Surrogate-model predictions

Task: estimate the estimated r2SCAN+rVV10 result for Im-3m Cr(100) deposited on Fd-3m ScNi2(110).
Answer: work of separation per unit area 3.88 J m-2

Task: estimate the estimated r2SCAN+rVV10 result for Pm-3m RuAl(110) deposited on P6/mmm YCo5(11-21).
Answer: work of separation per unit area 3.89 J m-2

Task: estimate the estimated r2SCAN+rVV10 result for P4/mbm Hf3Si2(111) deposited on P4/mmm K2PtCl4(111) (remark: this method failed a lab check: work of separation).
Answer: work of separation per unit area 2.43 J m-2

Task: estimate the estimated r2SCAN+rVV10 result for Ce(111) in contact with Sn-ended 211 MAX-structured Ti2SnC(0001) (remark: this method has passed no lab check, and failed one on pairs that react).
Answer: interface separation energy 2.82 J m-2

Task: estimate the estimated r2SCAN+rVV10 result for P-6m2 TaN(10-10) deposited on Pm-3m LuMg(100).
Answer: work of separation per unit area 3.12 J m-2

Task: estimate the estimated r2SCAN+rVV10 result for Cmcm YSi(010) deposited on C2/c CaGa4O7(20-1) (remark: this method failed a lab check: work of separation).
Answer: work of separation per unit area 2.38 J m-2

Task: estimate the estimated r2SCAN+rVV10 result for Pm-3n V3Si(110) deposited on P6/mmm YSi2(10-10).
Answer: work of separation per unit area 4.85 J m-2

Task: estimate the estimated r2SCAN+rVV10 result for P6/mmm TiB2(0001) deposited on P4/nmm CaHBr(001) (remark: this method failed a lab check: work of separation).
Answer: work of separation per unit area 0.6 J m-2

Q: What does estimated r2SCAN+rVV10 give for Fm-3m Co2MnSi(110) deposited on P4/mbm YB4(100)?
A: The work of separation per unit area is 2.53 J m-2.

Q: What does estimated r2SCAN+rVV10 give for Fm-3m TiC(100) on P6/mmm LaCu2(0001)?
A: The work of separation per unit area is 2.42 J m-2.

Task: estimate the estimated r2SCAN+rVV10 result for Fm-3m TiN(100) deposited on I4/mmm SnF4(001) (remark: this method failed a lab check: work of separation).
Answer: work of separation per unit area 1.14 J m-2

Task: estimate the estimated r2SCAN+rVV10 result for P6_3/mmc Co(0001) deposited on I4/mmm Li2CN2(100) (remark: this method failed a lab check: work of separation).
Answer: work of separation per unit area 0.62 J m-2

Task: estimate the estimated r2SCAN+rVV10 result for Pnma Ni2Si(100) deposited on Pm-3m CoGa(110).
Answer: work of separation per unit area 3.38 J m-2

Task: estimate the estimated r2SCAN+rVV10 result for Im-3m Cr(110) deposited on Cmcm Fe3Al2Si4(021).
Answer: work of separation per unit area 4.1 J m-2

Task: estimate the estimated r2SCAN+rVV10 result for Cmcm HfSi2(001) deposited on Ia-3 Ho2O3(110) (remark: this method failed a lab check: work of separation).
Answer: work of separation per unit area 1.7 J m-2

Q: What does estimated r2SCAN+rVV10 give for P6222 NbSi2(10-11) on R-3m LiPb(10-11)?
A: The work of separation per unit area is 1.62 J m-2.

Q: What does estimated r2SCAN+rVV10 give for R-3m KDyS2(0001) deposited on R-3m RbLuS2(0001)?
A: The work of separation per unit area is 1.26 J m-2.

Task: estimate the estimated r2SCAN+rVV10 result for Fm-3m Co(100) on R-3m Sr2NI(10-14) (remark: this method failed a lab check: work of separation).
Answer: work of separation per unit area 0.81 J m-2

Task: estimate the estimated r2SCAN+rVV10 result for Fm-3m Al(100) deposited on F-43m TiPtSn(110) (remark: this method failed a lab check: work of separation).
Answer: work of separation per unit area 2.59 J m-2

Task: estimate the estimated r2SCAN+rVV10 result for Im-3m Na(111) deposited on Fm-3m PbS(100) (remark: this method failed a lab check: work of separation).
Answer: work of separation per unit area 0.54 J m-2

Q: What does estimated r2SCAN+rVV10 give for P3_112 V6C5(0001) deposited on Fd-3m MgCu2(111)?
A: The work of separation per unit area is 4.08 J m-2.

Q: What does estimated r2SCAN+rVV10 give for R-3m LiPb(10-11) on P-3m1 PtS2(0001) (remark: this method failed a lab check: work of separation)?
A: The work of separation per unit area is 1.12 J m-2.

Q: What does estimated r2SCAN+rVV10 give for Sc(0001) in contact with rock salt-structured SrO(001) (remark: this method failed a lab check: a work of adhesion's change between two substrates)?
A: The interface separation energy is 1.23 J m-2.

Q: What does estimated r2SCAN+rVV10 give for P6_3mc AlN(10-10) deposited on R-3m NaHF2(01-12)?
A: The work of separation per unit area is 1.6 J m-2.